Compound	Symmetry	System	Theory	Formation energy E_f [eV]
cubic AlNiY₄	F-43m, No. 216	neutral vacancy on the aluminum sublattice (V_Al), aluminum-rich environment	ML-r2SCAN	2.28
cubic IrW	Fd-3m, No. 227	neutral vacancy on the tungsten sublattice (V_W), tungsten-rich environment	ML-r2SCAN	2.63
Pb3BiAuS5	Cm	neutral S vacancy, S-rich	ML-r2SCAN	1.58
triclinic TaNaO₃	P-1, No. 2	neutral vacancy on the tantalum sublattice (V_Ta), tantalum-rich environment	ML-r2SCAN	14.99
cubic Fe₄TiSc	F-43m, No. 216	neutral vacancy on the scandium sublattice (V_Sc), scandium-rich environment	ML-r2SCAN	3.83
rhombohedral Cu₂Ca₂Te₃	R-3m, No. 166	neutral vacancy on the tellurium sublattice (V_Te), tellurium-rich environment	ML-r2SCAN	3.26
tetragonal BeCdTe₂	I-42d, No. 122	neutral vacancy on the beryllium sublattice (V_Be), beryllium-rich environment	ML-r2SCAN+rVV10	2.42
Zr2Sc4TiAuN4	Pmm2	neutral Au vacancy, Au-rich	ML-r2SCAN	2.39
TiCr2Sn6	R-3	neutral Sn vacancy, Sn-rich	ML-r2SCAN	0.97
monoclinic TiGa₄O₈	C2/m, No. 12	neutral vacancy on the oxygen sublattice (V_O), oxygen-rich environment	ML-r2SCAN	4.41
CoIr3Ga4	Im-3m	neutral Ga vacancy, Ga-rich	ML-r2SCAN	0.48
tetragonal SnHgNa₂Se₄	I-42m, No. 121	neutral vacancy on the mercury sublattice (V_Hg), mercury-rich environment	ML-r2SCAN+rVV10	2.09
monoclinic Al₄V₂Ti	Cm, No. 8	neutral vacancy on the titanium sublattice (v_Ti), titanium-rich environment	ML-r2SCAN	2.26
hexagonal CrBeCe₃S₇	P6₃, No. 173	neutral vacancy on the beryllium sublattice (V_Be), beryllium-rich environment	ML-r2SCAN	2.32
Y5V4AsO16	Cm	neutral O vacancy, O-rich	ML-r2SCAN	4.70
monoclinic Al₂Mg₃N₄	C2/c, No. 15	neutral vacancy on the magnesium sublattice (V_Mg), magnesium-rich environment	ML-r2SCAN	4.93
La4ZrN4	R-3m	neutral La vacancy, La-rich	ML-PBEsol	2.06
rhombohedral Pt₃K₂SiSe₆	R-3m, No. 166	neutral vacancy on the selenium sublattice (V_Se), selenium-rich environment	ML-r2SCAN+rVV10	2.61
Cu2Ga2I3S	C2	neutral Cu vacancy, Cu-rich	ML-r2SCAN+rVV10	-0.11
monoclinic C₈H₂₂I₄N₂Pb	P2₁/c, No. 14	neutral vacancy on the carbon sublattice (V_C), carbon-rich environment	ML-r2SCAN+rVV10	0.65
tetragonal TiPdBa₂O₆	P4/mmm, No. 123	neutral vacancy on the oxygen sublattice (V_O), oxygen-rich environment	ML-r2SCAN+U	0.50
tetragonal Co₄LaB₄	P4₂/n, No. 86	neutral vacancy on the boron sublattice (V_B), boron-rich environment	ML-r2SCAN	1.92
BiMnSbO6	P42nm	neutral O vacancy, O-rich	ML-r2SCAN+U	2.06
monoclinic Ti₃₆SiO₃₆	Cm, No. 8	neutral vacancy on the oxygen sublattice (V_O), oxygen-rich environment	ML-PBEsol	4.39